P-1 HfZrO4(101) [baddeleyite (-101)] on R-3m As2Te2Se(0001) was studied in ML-r²SCAN+rVV10 with HSE06 band edges, where its E_v(HfZrO4) - E_v(As2Te2Se) equals -2.36 eV.
the rutile CoF2(100)/orthorhombic ZnSiN2(010) heterojunction was studied in ML-r²SCAN+rVV10 with HSE06 band edges, where its E_v(CoF2) - E_v(ZnSiN2) equals 0.11 eV.